Rough figures, taken from calculations and perturbed at random

Q: What does approximate HSE06 give for the nearest-neighbour pair of the V_Hf defect and a single Sn atom replacing Hf in monoclinic HfO2 in P21/c (remark: Sn_Hf–v_Hf(-4) may not be converged; some electrons of Sn_Hf–v_Hf(-6) may be the host's own; Sn_Hf–v_Hf(-6) may not be converged; Sn_Hf–v_Hf can rearrange into a lower defect; the host may rearrange around Sn_Hf–v_Hf(-6))?
A: The position of the -4/-6 level above the VBM is 5.63 eV.